Properties predicted by machine learning for known or invented materials (not first-principles results)

With ML-r²SCAN, we obtain for La8GaAl2 [Immm] an interband ε2 (1.25 eV) of 42.7.
With ML-r²SCAN, we obtain for HfZrMnCo [F-43m] an interband ε2 (1.25 eV) of 28.1.
Calculations on ZrPtGa₂ [Pnma] with ML-r²SCAN yield an interband ε2 (1.25 eV) of 28.1.
Calculations on TmZnNi2Bi5 [Immm] with ML-r²SCAN+rVV10 yield an interband ε2 (1.25 eV) of 36.8.
With ML-r²SCAN, we obtain for La₄Ru₂In₅ [P2/m] an interband ε2 (1.25 eV) of 30.9.
With ML-r²SCAN, we obtain for SrMg₄Pd₂ [P4₂/mnm] an interband ε2 (1.25 eV) of 24.6.
Calculations on Y2ErZn3 [P63/mmc] with ML-r²SCAN yield an interband ε2 (1.25 eV) of 25.8.
Calculations on BiSc₆S₅ [C2/m] with ML-r²SCAN yield an interband ε2 (1.25 eV) of 12.5.
With ML-r²SCAN, we obtain for Lu₅Pd₄Zr₁₀N₂₀ [P2] an interband ε2 (1.25 eV) of 8.2.
With ML-r²SCAN, we obtain for ScZnTl [Pm] an interband ε2 (1.25 eV) of 29.7.
With ML-r²SCAN, we obtain for LaNiIrGa₂ [P4/nmm] an interband ε2 (1.25 eV) of 27.8.
Calculations on Ba₂Ag₄Si₃As [P-4m2] with ML-r²SCAN yield an interband ε2 (1.25 eV) of 16.5.
With ML-r²SCAN, we obtain for Ca2Ir3AlZn4 [P-4m2] an interband ε2 (1.25 eV) of 31.1.
With ML-r²SCAN, we obtain for Ag₅F [Cmmm] an interband ε2 (1.25 eV) of 9.0.
Calculations on CaY₄Zn₅ [P4/mmm] with ML-r²SCAN yield an interband ε2 (1.25 eV) of 16.7.
With ML-r²SCAN, we obtain for HfAu₂Zn₁₀ [Fmmm] an interband ε2 (1.25 eV) of 32.8.